CuSnAsS in Pca2_1, orthorhombic was studied in ML-r2SCAN+rVV10, quasi-harmonic to first order, where its mean linear thermal expansion at 300 K by r2SCAN equals 9 10⁻⁶/K.
Within ML-r2SCAN+rVV10, a-Zn0.68Hf0.18Ba0.14O1.18 (remark: a learned potential made the glass) is found to have a density of 6.4 g/cm³.